A fitted model's guesses for known or invented materials (not simulated directly):

Within ML-r²SCAN+rVV10, AlAsTe (space group P4/nmm, No. 129) is found to have a ρ0λ along the best axis of 17.0 ×10⁻¹⁶ Ω m².